Surrogate-model predictions for materials that may not exist.

compound  symmetry  case  theory  remark  result
TaIrCuGa  F-43m  -  ML-r²SCAN shifted to the HSE06 gap  -  ideal solar cell efficiency for a 0.5 μm thick absorber with direct absorption only 9.3 %
Ca2Cl2Te  I4/mmm  -  ML-r²SCAN shifted to the HSE06 gap  -  predicted E$_{onset}$ − E$_g$ 0.853 eV
Ce$_2$SiS$_5$  P2$_1$/c, #14  vacancy on the S sublattice  ML-r²SCAN with HSE06 band edges  further charges may be stable  donor level (1+/0) below E$_c$ 1.18 eV
RbK3Zn2Pb2  Pm  -  ML-r²SCAN  -  highest polar LO phonon frequency 197 1/cm
Ba$_2$B$_5$As$_5$  Pnma, #62  -  ML-r²SCAN+rVV10 and r²SCAN  -  electron polaron binding energy 15 meV
K$_2$CrCl$_4$F  P4/mmm, #123  -  ML-r²SCAN+rVV10 shifted to the HSE06 gap  -  refractive index at a wavelength of 589 nm 1.71
La$_2$Pt$_3$As  Fmmm, #69  -  ML-r²SCAN  -  633 nm reflectance 52.0 %
Sc$_4$Zn$_7$InAg$_3$Rh$_6$  P1, #1  -  ML-r²SCAN  -  largest principal value of ω$_p$ 3.89 eV
BaLaCa$_2$Ir  P4/mmm, #123  -  ML-r²SCAN  -  450 nm reflectance 46.2 %
ZrTe(10$\bar{1}$1) [P$\bar{6}$m2]/CdS(111)A [F$\bar{4}$3m] interface  -  -  ML-r²SCAN+rVV10  -  interface dipole -0.93 eV
Ti$_2$CrIr$_2$CuAl$_2$  P$\bar{4}$m2, #115  -  ML-r²SCAN  -  Debye temperature 426 K
CrLaMo$_2$O$_6$  R3, #146  -  ML-r²SCAN+U  -  energy separation to the next valence band of the same spin 0.022 eV
orthorhombic Mg₃AlBi  No. 63  -  ML-r²SCAN+rVV10  -  largest principal value of ω$_p$ 5.98 eV
Li$_3$TaPt$_3$S  R3m, #160  -  ML-r²SCAN+rVV10  -  phonon free energy F$_{ph}$(298 K) -11 meV per atom
ZrSc5In5Cu3  Cm  -  ML-r²SCAN  -  spin polarization of the current -6 %
MgAg$_6$Ga$_2$  C2/m, #12  -  ML-r²SCAN  -  550 nm reflectance 72.3 %
cubic Sc₄NPb  No. 216  -  ML-r²SCAN  -  ε$_2$ at 3 eV excluding the intraband (Drude) term 12.1
Y$_3$NaSiS$_7$  Cmm2, #35  -  ML-r²SCAN  -  highest lattice vibrational frequency 587 1/cm
Sc$_4$Ni$_2$ZnGe$_4$  C2/m, #12  -  ML-r²SCAN  -  minimum plasma energy ħω_p 1.92 eV
Pt2NiGe2  Pmc21  -  ML-r²SCAN  -  cohesive energy 5.15 eV/atom
BaSr$_2$Ca  F$\bar{4}$3m, #216  -  ML-r²SCAN  -  transverse speed of sound 1.55 km s⁻¹
Li2Si4O9  P63/m  -  ML-r²SCAN+SOC  -  valence-band spin-splitting constant 0.0000 eV Å
La$_{20}$Nb$_3$CrSi$_{12}$  P$\bar{6}$2m, #189  -  ML-r²SCAN  -  d ln μ/d ln V of the magnetic moment μ 0.95
Mg$_2$SeS  R$\bar{3}$m, #166  -  ML-r²SCAN  -  phonon free energy F$_{ph}$(600 K) -125 meV per atom